Output of a DFT surrogate for real and hypothetical materials (not first-principles results):

With ML-r2SCAN, we obtain for amorphous Ge0.64Sn0.36O2 (remark: a learned potential made the glass) a static relative permittivity ε_r of 9.2.
Calculations on amorphous Si0.51Zr0.44Ba0.05O1.95 with ML-r2SCAN (remark: a learned potential made the glass) yield a static relative permittivity ε_r of 10.3.
With ML-r2SCAN, we obtain for amorphous scandium lanthanum oxynitride (La/(Sc+La) = 0.47, N/(N+O) = 0.1) (remark: a learned potential made the glass) a static relative permittivity ε_r of 24.4.
With ML-r2SCAN, we obtain for amorphous silicon aluminum oxynitride (Al/(Si+Al) = 0.29, N/(N+O) = 0.47) (remark: a learned potential made the glass) a static relative permittivity ε_r of 7.30.
With ML-r2SCAN, we obtain for amorphous Ni61Ba24Al15 oxide (remark: a learned potential made the glass) a static relative permittivity ε_r of 12.3.
With ML-r2SCAN, we obtain for amorphous Si0.76Ta0.24O2.12 (remark: a learned potential made the glass) a static relative permittivity ε_r of 5.79.
Calculations on amorphous In54Zn39Ge7 oxide with ML-r2SCAN (remark: a learned potential made the glass) yield a static relative permittivity ε_r of 14.6.
With ML-r2SCAN, we obtain for amorphous Sc0.35Si0.27Hf0.26Al0.12O1.76 (remark: a learned potential made the glass) a static relative permittivity ε_r of 12.7.
Calculations on amorphous Al2O3-ZrO2-B2O3 (molar ratio 54.8:38.7:6.5) with ML-r2SCAN (remark: a learned potential made the glass) yield a static relative permittivity ε_r of 11.5.
Calculations on amorphous aluminum scandium boron oxynitride (Sc/(Al+Sc+B) = 0.35, B/(Al+Sc+B) = 0.24, N/(N+O) = 0.3) with ML-r2SCAN (remark: a learned potential made the glass) yield a static relative permittivity ε_r of 12.1.
With ML-r2SCAN, we obtain for amorphous As0.57Te0.31Se0.12 (remark: a learned potential made the glass) a static relative permittivity ε_r of 19.8.
With ML-r2SCAN, we obtain for amorphous magnesium hafnium oxynitride (Hf/(Mg+Hf) = 0.32, N/(N+O) = 0.41) (remark: a learned potential made the glass) a static relative permittivity ε_r of 15.3.